Values estimated by a neural network for known or invented materials (not simulated directly)

| crystal | symmetry | case | functional | remark | result |
|---|---|---|---|---|---|
| Ba3Bi2ZnO9 (barium bismuth zinc oxide) | P-3m1 | - | ML-r²SCAN | - | estimated bandgap energy 0.0 eV |
| Fm-3m YSe(100) contact to P6_3/mmc MgMoN2(0001) | - | - | ML-r²SCAN+rVV10 with HSE06 band edges | this method failed a lab check | Schottky barrier Φn 1.4 eV |
| Sr2CuGe2O7 | P-42_1m | - | ML-r²SCAN and HSE06 | - | static dielectric constant ε0 10 |
| Si4Ag12IrAu | I4mm | Ag–Si exchange defect, charge: 0 | ML-r²SCAN | - | energy required to interchange two atoms on nearby lattice sites 0.1 eV |